Properties predicted by machine learning for known or invented materials (not calculations):

compound  method  remark  estimated Tauc gap [eV]
As53Ta36Te11 glass  ML-r2SCAN with HSE06's shift  a learned potential made the glass; this method failed a lab check  1.91
As23Sb52Se25 glass  ML-r2SCAN with HSE06's shift  a learned potential made the glass; this method failed a lab check  0.41
W0.67Ti0.23Si0.1OxNy glass (N/(N+O) = 0.5)  ML-r2SCAN with HSE06's shift  a learned potential made the glass; this method failed a lab check  2.96
P2O5/ZnO-doped SiO2 glass (14.3 mol% P2O5 and 8 mol% ZnO)  ML-r2SCAN with HSE06's shift  a learned potential made the glass; this method failed a lab check  6.72
Al2O3-ZrO2-BaO-SiO2 glass (19.2 mol% ZrO2, 12.8 mol% BaO and 8 mol% SiO2, balance Al2O3)  ML-r2SCAN with HSE06's shift  a learned potential made the glass; this method failed a lab check  5.72
Ga37Se43Te20 glass  ML-r2SCAN with HSE06's shift  a learned potential made the glass; this method failed a lab check  1.26
amorphous Ta₂₆.₃Ba₂.₁La₁.₅O₇₀.₁  ML-r2SCAN with HSE06's shift  a learned potential made the glass; this method failed a lab check  4.71
amorphous Si51Ba27Al22 oxide  ML-r2SCAN with HSE06's shift  a learned potential made the glass; this method failed a lab check  6.23
amorphous Al48K32Hf13Si7 oxide  ML-r2SCAN with HSE06's shift  a learned potential made the glass; this method failed a lab check  5.46
amorphous Si86Y9La5 oxide  ML-r2SCAN with HSE06's shift  a learned potential made the glass; this method failed a lab check  6.71
Ta0.96Y0.04OxNy glass (N/(N+O) = 0.62)  ML-r2SCAN with HSE06's shift  a learned potential made the glass; this method failed a lab check  3.05
SiO2-MgO-ZrO2 glass (19 mol% MgO and 9 mol% ZrO2, balance SiO2)  ML-r2SCAN with HSE06's shift  a learned potential made the glass; this method failed a lab check  5.91